* stack with a mixed oxide of lead (50%) and tantalum (50%) between amorphous SiO2 and amorphous HfO2: ML-r2SCAN (remark: a learned potential made the glass; this method failed a lab check; the HfO2 is largely crystalline) threshold voltage shift -0.52 V
* stack with a mixed oxide of yttrium (75%) and gallium (25%) between amorphous SiO2 and amorphous HfO2: ML-r2SCAN (remark: a learned potential made the glass; this method failed a lab check; the HfO2 is largely crystalline) threshold voltage shift -0.29 V
* amorphous SiO2/HfO2 with an oxide layer of 75% Ta and 25% Be: ML-r2SCAN (remark: a learned potential made the glass; this method failed a lab check; the HfO2 is largely crystalline) threshold voltage shift -0.07 V
* amorphous SiO2/HfO2 with an oxide layer of Pa: ML-r2SCAN (remark: a learned potential made the glass; this method failed a lab check; the HfO2 is largely crystalline) threshold voltage shift -0.21 V
* amorphous SiO2/HfO2 with an oxide layer of 75% La and 25% Be: ML-r2SCAN (remark: a learned potential made the glass; this method failed a lab check; the HfO2 is largely crystalline) threshold voltage shift -0.51 V
* amorphous SiO2/HfO2 with an oxide layer of 75% Ge and 25% Pa: ML-r2SCAN (remark: a learned potential made the glass; this method failed a lab check; the HfO2 is largely crystalline) threshold voltage shift -0.13 V
* stack with a mixed oxide of actinium (50%) and cerium (50%) between amorphous SiO2 and amorphous HfO2: ML-r2SCAN (remark: a learned potential made the glass; this method failed a lab check; the HfO2 is largely crystalline) threshold voltage shift -0.54 V
* stack with a mixed oxide of beryllium (75%) and samarium (25%) between amorphous SiO2 and amorphous HfO2: ML-r2SCAN (remark: a learned potential made the glass; this method failed a lab check; the HfO2 is largely crystalline) threshold voltage shift -0.11 V
* stack with a mixed oxide of aluminum (50%) and germanium (50%) between amorphous SiO2 and amorphous HfO2: ML-r2SCAN (remark: a learned potential made the glass; this method failed a lab check; the HfO2 is largely crystalline) threshold voltage shift 0.12 V
* amorphous SiO2/HfO2 with an oxide layer of 50% Ga and 50% V: ML-r2SCAN (remark: a learned potential made the glass; this method failed a lab check; the HfO2 is largely crystalline) threshold voltage shift -0.02 V
* stack with a mixed oxide of tin (75%) and terbium (25%) between amorphous SiO2 and amorphous HfO2: ML-r2SCAN (remark: a learned potential made the glass; this method failed a lab check; the HfO2 is largely crystalline) threshold voltage shift -0.11 V
* stack with a mixed oxide of tantalum (75%) and strontium (25%) between amorphous SiO2 and amorphous HfO2: ML-r2SCAN (remark: a learned potential made the glass; this method failed a lab check; the HfO2 is largely crystalline) threshold voltage shift -0.44 V
* amorphous SiO2/HfO2 with an oxide layer of 50% Cs and 50% Pm: ML-r2SCAN (remark: a learned potential made the glass; this method failed a lab check; the HfO2 is largely crystalline) threshold voltage shift -1.25 V
* stack with a mixed oxide of boron (75%) and lithium (25%) between amorphous SiO2 and amorphous HfO2: ML-r2SCAN (remark: a learned potential made the glass; this method failed a lab check; the HfO2 is largely crystalline) threshold voltage shift -0.58 V
* stack with a mixed oxide of cerium (50%) and dysprosium (50%) between amorphous SiO2 and amorphous HfO2: ML-r2SCAN (remark: a learned potential made the glass; this method failed a lab check; the HfO2 is largely crystalline) threshold voltage shift -0.44 V
* stack with a mixed oxide of rubidium (75%) and dysprosium (25%) between amorphous SiO2 and amorphous HfO2: ML-r2SCAN (remark: a learned potential made the glass; this method failed a lab check; the HfO2 is largely crystalline) threshold voltage shift -1.72 V
* stack with a mixed oxide of cerium (75%) and zirconium (25%) between amorphous SiO2 and amorphous HfO2: ML-r2SCAN (remark: a learned potential made the glass; this method failed a lab check; the HfO2 is largely crystalline) threshold voltage shift -0.44 V
* stack with a mixed oxide of calcium (75%) and samarium (25%) between amorphous SiO2 and amorphous HfO2: ML-r2SCAN (remark: a learned potential made the glass; this method failed a lab check; the HfO2 is largely crystalline) threshold voltage shift -0.79 V
* amorphous SiO2/HfO2 with an oxide layer of 75% Al and 25% Ga: ML-r2SCAN (remark: a learned potential made the glass; this method failed a lab check; the HfO2 is largely crystalline) threshold voltage shift 0.20 V
* stack with a mixed oxide of radium (50%) and zirconium (50%) between amorphous SiO2 and amorphous HfO2: ML-r2SCAN (remark: a learned potential made the glass; this method failed a lab check; the HfO2 is largely crystalline) threshold voltage shift -0.74 V
* stack with a mixed oxide of beryllium (50%) and neodymium (50%) between amorphous SiO2 and amorphous HfO2: ML-r2SCAN (remark: a learned potential made the glass; this method failed a lab check; the HfO2 is largely crystalline) threshold voltage shift -0.31 V
* amorphous SiO2/HfO2 with an oxide layer of 50% Dy and 50% Ta, at 10.9×10¹⁴ cations/cm²: ML-r2SCAN (remark: a learned potential made the glass; this method failed a lab check; the HfO2 is largely crystalline) threshold voltage shift -0.18 V
* amorphous SiO2–HfO2 dielectric stack whose In–Yb–O interlayer contains 10.9×10¹⁴ cations per square centimetre (50% In and 50% Yb): ML-r2SCAN (remark: a learned potential made the glass; this method failed a lab check; the HfO2 is largely crystalline) threshold voltage shift -0.17 V